Rough figures, taken from calculations and perturbed at random

| compound | system | functional | remark | ε(+1/0) referenced to the valence band edge [eV] |
|---|---|---|---|---|
| sapphire (Al2O3) | Cl_O substitution next to the Al vacancy | approximate HSE06 | Cl_O–v_Al can rearrange into a lower defect | 1.61 |